Neural-network predictions for known or invented materials.

* Mo(110) on a 4H SiC(0001)B substrate, fit 2: ML-r²SCAN+rVV10 (remark: this method failed a lab check) work of separation W_sep 4.98 J m⁻²
* molybdenum, Si as a dilute alloying solute: ML-DFT-r2SCAN enthalpy of solution from the pure element -0.54 eV
* crystalline RuTc on amorphous HfSiO4: ML-DFT-r2SCAN (remark: a learned potential made the glass) work of separation W_sep without relaxation 1.17 J m⁻²
* C16H13IN2O [P-1, no. 2], (010) face: ML-DFT-r2SCAN ionization potential 5.19 eV
* Sr4Al2Fe3Pd3 [I-43m], (211) surface: ML-DFT-r2SCAN vacuum work function 2.76 eV
* Au3Ca2 [R-3m, no. 166]: ML-DFT-r2SCAN plasma energy 4.76 eV
* OScSe2 [Cmcm, no. 63]: ML-r²SCAN+rVV10 estimated bandgap energy 0.00 eV
* KTaO3/Ba0.5Sr0.5Hf0.75Sn0.25O3 interface grown on Sr0.5Pb0.5HfO3(001): an ML model of a dielectric-dependent hybrid with spin–orbit coupling (remark: this method failed a lab check) valence band lineup (KTaO3 measured from Ba0.5Sr0.5Hf0.75Sn0.25O3) 0.52 eV
* Cu5FeGa2O13Rh4 [P-6m2, no. 187], (30-31) face: ML-r²SCAN+U specific surface energy 1.41 J m⁻²
* Re2SbW10Zn [Pmma, no. 51]: ML-DFT-r2SCAN G-modulus 125 GPa
* Ca3In2S6Te8Zn8 [Pmma, no. 51]: ML-r²SCAN+rVV10 effective mass of electrons 0.30 m0
* Ga2NaO8Re2Sc2 [P312, no. 149]: ML-DFT-r2SCAN incompressibility 153 GPa
* Ga18Ge45Se37 glass (at.%): an ML model of a learned potential mass density ρm 4.77 g cm⁻³
* InAsP (43.75% P)/In0.6875Al0.3125As0.375Sb0.625 interface grown on In0.9375Ga0.0625P(110): ML-HSE06 with spin–orbit coupling (remark: this method failed a lab check) conduction band lineup (In0.6875Al0.3125As0.375Sb0.625 measured from InAs0.5625P0.4375) 0.36 eV
* ScMo2O6 [P42/mnm], (001) surface: ML-DFT-PBEsol vacuum work function 3.80 eV
* Ti2CCl2 contact to ML MoSi2N4: ML-r²SCAN+rVV10 with HSE06 band edges (remark: this method failed a lab check) Schottky barrier Φn 1.36 eV
* KNbPdTe3 [P21/m, no. 11]: ML-r²SCAN+rVV10 incompressibility 31.8 GPa
* MgZn7Se8 [F-43m], Mg and Zn on each other's sites, charge: 0: ML-DFT-r2SCAN formation energy of a close antisite pair -0.11 eV
* Be3Ti on amorphous Al2O3 with 7 O/nm² between them: ML-DFT-r2SCAN (remark: a learned potential made the glass; this method failed a lab check) effective gate work function φm,eff 3.90 eV
* NiSi2(111) contact to ML TiS3: ML-r²SCAN+rVV10 with HSE06 band edges (remark: this method failed a lab check) Schottky barrier Φn 0.21 eV
* Mg5Te2Se3 [Pc], neutral Te vacancy, Te-rich: ML-DFT-r2SCAN ΔEf 3.81 eV
* AgCrHfS4 [Imma, no. 74], V_S, optimal growth conditions for forming the defect: ML-r²SCAN with HSE06 band edges (remark: further charges may be stable) formation energy for EF in the middle of the band gap 1.70 eV
* Cu9La2Mn4Np [P-1, no. 2], (001) face: ML-DFT-r2SCAN specific surface energy 1.26 J m⁻²
* P21/c NdS2(100) on Pnma Sb2S3(100): ML-r²SCAN+rVV10 with HSE06 band edges (remark: 4f levels left out) valence band lineup (NdS2 measured from Sb2S3) 0.13 eV